Approximate values from a learned model for possibly hypothetical materials.

We ran ML-GGA-PBEsol on Au5GaSe4 (P6_222) and found that its modulus of rigidity is 11.9 GPa.

When BaH4Ru2Cl2 (P1) is calculated with ML-r2SCAN meta-GGA, the modulus of rigidity is 20.1 GPa.

We ran ML-GGA-PBEsol on LiLuCa2Ge2 (P6_3/mmc) and found that its modulus of rigidity is 36.4 GPa.

We ran ML-r2SCAN meta-GGA on K3CuSi4GeH6 (R-3) and found that its modulus of rigidity is 11.8 GPa.

When La7Mg2In18As6Ru3Rh3 (P-6m2) is calculated with ML-r2SCAN meta-GGA, the modulus of rigidity is 40.4 GPa.

When Li7SbSe2 (I4/mmm) is calculated with ML-r²SCAN+rVV10, the modulus of rigidity is 29.0 GPa.

When CuNiSe4 (C2/m) is calculated with ML-r2SCAN meta-GGA, the modulus of rigidity is 26.6 GPa.

When Be6Si4CO12 (I-43m) is calculated with ML-r2SCAN meta-GGA, the modulus of rigidity is 120 GPa.

When TiTaAu (P4/nmm) is calculated with ML-r2SCAN meta-GGA, the modulus of rigidity is 61 GPa.

We ran ML-r²SCAN+rVV10 on K2Pb2Te3 (C2/c) and found that its modulus of rigidity is 9.8 GPa.

We ran ML-r2SCAN meta-GGA on Sr5Gd2Bi5B3O20 (P2_1/c) and found that its modulus of rigidity is 41.7 GPa.

We ran ML-r2SCAN meta-GGA on Ti3S (R-3c) and found that its modulus of rigidity is 69 GPa.

When Ca5ZnIn4 (P4/mmm) is calculated with ML-r2SCAN meta-GGA, the modulus of rigidity is 22.6 GPa.

We ran ML-r2SCAN meta-GGA on Fe2GeP2 (Pmmm) and found that its modulus of rigidity is 117 GPa.

We ran ML-r2SCAN meta-GGA on Ba6Ru2RhZn (Cmmm) and found that its modulus of rigidity is 9.0 GPa.

When Sm2CuPdRh2 (Pnma) is calculated with ML-r2SCAN meta-GGA, the modulus of rigidity is 35.5 GPa.

When MnCoF5·2H2O (Imma) is calculated with ML-r²SCAN+U, the modulus of rigidity is 26.3 GPa.

We ran ML-r2SCAN meta-GGA on TmAgSn (P63mc) and found that its modulus of rigidity is 47.7 GPa.

We ran ML-r2SCAN meta-GGA on Co2ZnGa5 (P4_2/m) and found that its modulus of rigidity is 69 GPa.

We ran ML-r2SCAN meta-GGA on Mn3Cu6MoPt6Rh16 (P1) and found that its modulus of rigidity is 97 GPa.

When Be4ZrN4 (P6_3/mmc) is calculated with ML-r2SCAN meta-GGA, the modulus of rigidity is 136 GPa.

When NiSe4 (C2/c) is calculated with ML-r²SCAN+rVV10, the modulus of rigidity is 14.8 GPa.

We ran ML-r2SCAN meta-GGA on ordered Rb2Te0.5Se2.5 (P1) and found that its modulus of rigidity is 6.7 GPa.

When Sb7BiAu8Te8O48 (P-1) is calculated with ML-r²SCAN+U, the modulus of rigidity is 54 GPa.

When BaFe4N4 (P4_2/n) is calculated with ML-r2SCAN meta-GGA, the modulus of rigidity is 58 GPa.

We ran ML-r²SCAN+rVV10 on Mn10Ni5H8Se12 (P-6) and found that its modulus of rigidity is 32.5 GPa.

When Dy3Zr5Al2Ga9Cu (P1) is calculated with ML-r2SCAN meta-GGA, the modulus of rigidity is 68 GPa.

We ran ML-r2SCAN meta-GGA on Tb3AcS6 (Pnnm) and found that its modulus of rigidity is 40.2 GPa.

When LaAg3OBr4 (P4/nmm) is calculated with ML-r2SCAN meta-GGA, the modulus of rigidity is 13.1 GPa.

When NaGaSnP2 (P63mc) is calculated with ML-r²SCAN+rVV10, the modulus of rigidity is 28.7 GPa.

When titanium(IV) nitride (Pnma) is calculated with ML-r2SCAN meta-GGA, the modulus of rigidity is 123 GPa.

We ran ML-r2SCAN meta-GGA on NaYZn(SO4)3 (R3c) and found that its modulus of rigidity is 25.8 GPa.